Estimated by a model fitted to DFT

Re(0001) bonded to B-ended NbB2(0001) was studied in ML-predicted r2SCAN+rVV10 (remark: this method has passed no lab check, and failed one on pairs that react), where its separation work equals 5.03 J/m^2.